# Surrogate-model predictions for real and hypothetical materials

| Formula | Symmetry | Method | Ideal solar cell efficiency η (thickness L = 0.5 μm, direct absorption) [%] |
|---|---|---|---|
| orthorhombic La(NH$_{2}$)I$_{2}$ | Cmcm, No. 63 | ML-r2SCAN shifted to the HSE06 gap | 0.0 |
| orthorhombic Ca$_{3}$CrN$_{4}$ | Pmn2$_{1}$, No. 31 | ML-r2SCAN shifted to the HSE06 gap | 5.2 |
| TcGa2Sn | P21/c | ML-r2SCAN+rVV10 shifted to the HSE06 gap | 18.9 |
| monoclinic C$_{12}$H$_{8}$F$_{2}$SiN$_{2}$ | C2/c, No. 15 | ML-r2SCAN+rVV10 shifted to the HSE06 gap | 10.6 |
| orthorhombic Li$_{2}$LaScTe$_{4}$ | Pbca, No. 61 | ML-r2SCAN+rVV10 shifted to the HSE06 gap | 19.1 |
| Ca3VN4 | Pmn21 | ML-r2SCAN shifted to the HSE06 gap | 17.9 |
| monoclinic Ba$_{3}$LiV$_{3}$MoS$_{6}$O$_{30}$ | C2/m, No. 12 | ML-r2SCAN+U shifted to the HSE06 gap | 2.9 |
| potassium uranium tantalum sulfide (KUTaS6) | P312, #149 | ML-r2SCAN+rVV10 shifted to the HSE06 gap | 20.5 |